| crystal | symmetry | case | functional | remark | result |
|---|---|---|---|---|---|
| Pt4Ni3 | I4/mmm | (110) surface | ML-DFT (r2SCAN) | - | E_vac − EF 5.2 eV |
| Ta4AuC3 | #194 | (10-12) slab | ML-DFT (r2SCAN) | - | E_vac − EF 3.8 eV |
| a-Ge11Sb37Se52 | - | - | ML-r2SCAN with HSE06's shift | a learned potential made the glass; this method failed a lab check | estimated Tauc optical gap 1.0 eV |
| Li2TaNbO6 | #146 | Mo dopant on a Ta site, growth conditions giving the lowest defect formation energy | ML-r2SCAN with HSE06 band edges | further charges may be stable | formation energy (EF = Eg/2) -0.6 eV |
| K2MgPuSe4 | #10 | - | ML-r2SCAN+rVV10 | - | hole mass 1.5 m_e |
| amorphous Zr48Al23B22P7 alloy | - | - | ML-DFT (r2SCAN) | a learned potential made the glass | volumetric mass density 5.3 g/cm3 |
| a-Sn39Te16Se45 | - | - | ML-DFT (r2SCAN) | a learned potential made the glass | ε(0) 32 |
| amorphous Hf0.6Mg0.4O1.6 on Si3Ge | - | - | ML-r2SCAN with hybrid band edges | a learned potential made the glass; this method failed a lab check | conduction band discontinuity (barrier for electrons) 2.0 eV |
| SrDy2O4 | Pnma | at 300 K | ML-DFT (r2SCAN) | - | isotopically pure lattice thermal conductivity 4 W m⁻¹ K⁻¹ |
| CsVP2S7 | #5 | - | ML-DFT (r2SCAN) | - | high-frequency dielectric constant ε∞ (r2SCAN) 4.9 |
| Zr45Zn8Ga14CuSn7 | P3m1 | - | ML-DFT (r2SCAN) | - | compression modulus 112 GPa |
| Mg4HfS6 | C2/m | Dy on Hf's site, in the growth that favours it most | ML-r2SCAN with HSE06 band edges | further charges may be stable | formation energy (EF = Eg/2) 0.3 eV |
| rhombohedral TlErS2 (0001)/tetragonal AgInTe2 (110) interface | - | - | ML-r2SCAN+rVV10 | this method failed a lab check | work of separation per unit area 0.2 J/m2 |
| Mn2Au4As | #115 | (001) slab | ML-DFT (r2SCAN) | - | E_vac − EF 4.9 eV |
| a-As7S93 | - | - | ML-hybrid DFT (HSE06) | a learned potential made the glass | estimated gap without tail states 3.2 eV |
| ZnGaSbTe | Cc | - | ML-DFT (r2SCAN) | - | high-frequency dielectric constant ε∞ (r2SCAN) 11 |
| Cd2Zn2Te3Se | C2 | (131) surface | ML-DFT (r2SCAN) | - | surface formation energy 0.3 J/m2 |
| C15H18BrNO3 | #44 | - | ML-GW (G0W0 from r2SCAN) | - | estimated VBM–CBM gap 5.9 eV |
| CaYPd2P2 | #164 | - | ML-DFT (r2SCAN) | - | compression modulus 99 GPa |
| Ti8MnCo2Ge2C2 | Amm2 | - | ML-DFT (r2SCAN) | - | estimated VBM–CBM gap 0.0 eV |
| monolayer MoSi2N4 on Pb(111) | - | - | ML-r2SCAN+rVV10 with HSE06 band edges | this method failed a lab check | ΦBn 0.1 eV |
| K3YAs2O6 | P-3m1 | - | ML-r2SCAN0 | - | total (electronic + ionic) dielectric constant 8 |
| amorphous Mg30Ti27Zn25In18 oxide | - | - | ML-r2SCAN+rVV10 | a learned potential made the glass | volumetric mass density 4.7 g/cm3 |
| Co3Rh electrode on amorphous ZrO2, with 7 interfacial O atoms per nm² | - | - | ML-DFT (r2SCAN) | a learned potential made the glass; this method failed a lab check | EWF 5.3 eV |
| CuGa2RhS5 | #36 | (100) slab, from the bulk band edges | ML-r2SCAN+rVV10 | - | ionization potential (IP) 5.5 eV |
| Ba3Al4 | #63 | - | ML-DFT (r2SCAN) | - | estimated VBM–CBM gap 0.0 eV |
| amorphous In78Te15W7 oxide | - | - | ML-DFT (r2SCAN) | a learned potential made the glass | ε(0) 17 |
| Mg2Ga4Ge5O18 | #66 | Mg antisite on the Ga site | ML-hybrid DFT (HSE06) | further charges may be stable | acceptor ionization energy (0/-1) 0.9 eV |
| Pt (001)/orthorhombic perovskite-structured LaInO3 (010) | - | - | ML-r2SCAN+rVV10 with HSE06 band edges | - | ΦBn 2.4 eV |
| CuGeSbSe | #29 | - | ML-DFT (r2SCAN) | - | estimated VBM–CBM gap 0.2 eV |
| RuBi | P63/mmc | - | ML-DFT (PBEsol) | - | bulk resistivity at room temperature 29 uOhm cm |
| β-Al0.25In0.5Ga1.25O3/β-Al0.75In0.5Ga0.75O3 heterojunction on β-Al0.5Ga1.5O3(010) | - | - | an ML model of a dielectric-dependent hybrid + SOC | this method failed a lab check | ΔEv (first layer relative to the second layer) 0.1 eV |